# Surrogate-model predictions for materials that may not exist (not calculations)

At the ML-r²SCAN level, a neutral lattice vacancy in N (R-3m, rhombohedral) (in the nitrogen-rich limit) shows a ΔE_f of 1.93 eV.
According to ML-r²SCAN, a neutral vacancy on the Ta sublattice in Ti2Ta8Ir (C2/m, monoclinic) (in the tantalum-rich limit) has a ΔE_f of 2.77 eV.
At the ML-r²SCAN level, a neutral Pt vacancy in Th3SbPt (Pm-3m) (Pt-rich) shows a ΔE_f of 3.45 eV.
At the ML-r²SCAN level, a neutral vacancy on the O sublattice in AuGe2BO6 (P-1, triclinic) (in the oxygen-rich limit) shows a ΔE_f of 3.35 eV.
At the ML-r2SCAN+rVV10 level, a neutral vacancy on the Np sublattice in Rb3NpSe4 (P2/c, monoclinic) (in the neptunium-rich limit) shows a ΔE_f of 6.93 eV.
According to ML-r2SCAN+rVV10, a neutral Al vacancy in HgAl2Te4 (Pmn21) (Al-rich) has a ΔE_f of 2.85 eV.
At the ML-r²SCAN level, a neutral vacancy on the C sublattice in Zr6U2Pa3RuC12 (P4/mmm, tetragonal) (in the carbon-rich limit) shows a ΔE_f of 0.57 eV.
At the ML-r²SCAN level, a neutral vacancy on the Ca sublattice in CaAu2Sn3 (C2/m, monoclinic) (in the calcium-rich limit) shows a ΔE_f of 2.63 eV.
According to ML-r²SCAN, a neutral C vacancy in Mo5Re2C7 (C2) (C-rich) has a ΔE_f of 1.28 eV.
According to ML-r2SCAN+rVV10, a neutral vacancy on the As sublattice in Fr2SnAs2 (Ibam, orthorhombic) (in the arsenic-rich limit) has a ΔE_f of 1.77 eV.
At the ML-r²SCAN level, a neutral vacancy on the Na sublattice in NaBiSe2 (R-3m, rhombohedral) (in the sodium-rich limit) shows a ΔE_f of 2.98 eV.
According to ML-r²SCAN, a neutral Sr vacancy in SrLaZnIn (F-43m) (Sr-rich) has a ΔE_f of 1.50 eV.
According to ML-r²SCAN, a neutral vacancy on the N sublattice in Ac2P3N7 (C2/c, monoclinic) (in the nitrogen-rich limit) has a ΔE_f of 3.34 eV.
According to ML-r²SCAN, a neutral vacancy on the Ho sublattice in Ho3Pt2 (C2/m, monoclinic) (in the holmium-rich limit) has a ΔE_f of 2.28 eV.
At the ML-r²SCAN level, a neutral vacancy on the Ru sublattice in Ca4Ru2O9 (P2_1/c, monoclinic) (in the ruthenium-rich limit) shows a ΔE_f of 7.79 eV.
According to ML-GGA-PBEsol, a neutral vacancy on the Te sublattice in Th36SiTe36 (Cm, monoclinic) (in the tellurium-rich limit) has a ΔE_f of 3.32 eV.
According to ML-r²SCAN, a neutral vacancy on the O sublattice in Sb6WO12 (R-3, rhombohedral) (in the oxygen-rich limit) has a ΔE_f of 3.45 eV.
At the ML-r²SCAN level, a neutral Co vacancy in ScTa6Co2 (Immm) (Co-rich) shows a ΔE_f of 2.07 eV.
At the ML-r²SCAN level, a neutral vacancy on the La sublattice in LaAlGe (P-6m2, hexagonal) (in the lanthanum-rich limit) shows a ΔE_f of 3.59 eV.
According to ML-r²SCAN, a neutral vacancy on the Ga sublattice in yttrium gallium garnet (Y3Ga5O12) (in the gallium-rich limit) has a ΔE_f of 9.13 eV.
According to ML-r²SCAN, a neutral vacancy on the Se sublattice in Zn2In2Se5 (P-3m1, trigonal) (in the selenium-rich limit) has a ΔE_f of 1.28 eV.
At the ML-r²SCAN level, a neutral vacancy on the C sublattice in Ti4CTe5 (C2/m, monoclinic) (in the carbon-rich limit) shows a ΔE_f of 1.86 eV.
At the ML-HSE level, a neutral vacancy on the O sublattice in HfGe3O8 (P3_121, trigonal) (in the oxygen-rich limit) shows a ΔE_f of 3.29 eV.
According to ML-r²SCAN, a neutral vacancy on the O sublattice in BaMnV2O8 (P-3, trigonal) (in the oxygen-rich limit) has a ΔE_f of 2.85 eV.